Surrogate-model predictions

{"compound": "o-HfO₂", "space_group": "Pca2₁, #29", "system": "Nᵢ-v_Hf complex", "method": "estimated HSE06 hybrid DFT", "Eb (positive if bound) for (v_Hf-Nᵢ)′′′′′ formed from v_Hf′′′′ + Nᵢ′ [eV]": -0.14}
{"compound": "4H-SiC", "space_group": "P6₃mc, #186", "system": "Nᵢ-Sb_Si complex", "method": "ML-HSE06 hybrid DFT", "Eb (positive if bound) for (Sb_Si-Nᵢ)•• formed from Sb_Si• + Nᵢ• [eV]": -0.75}